These calculated values have been blurred a little, so none is exact.

The electron barrier from the lower sheet into the upper for a vertical molybdenum ditelluride/molybdenum diselenide heterostructure of monolayers, according to approximate r²SCAN+rVV10 with HSE06 band edges, is 0.52 eV.
The value we adopt for the approximate hybrid DFT (HSE06) migration barrier (within the (0 0 1) plane) of bromine hopping between interstitial positions in wurtzite BeO (charge state +1) is about 2.16 eV.
Modelling S in place of P at the interface of In0.5Al0.5P on In0.5Ga0.5P(001) (1.55×10¹⁴ per cm²) with approximate DFT (r2SCAN), one finds that the segregation energy (from the interior of In0.5Al0.5P) is about -0.04 eV.
Within approximate DFT (r2SCAN), the binding energy (positive if they attract) (Nb_Zr(0) + v_O(+1) → Nb_Zr–v_O(+1)) for a niobium–vacancy defect pair (Nb_Zr–V_O) in baddeleyite (ZrO2) comes to 0.5 eV.
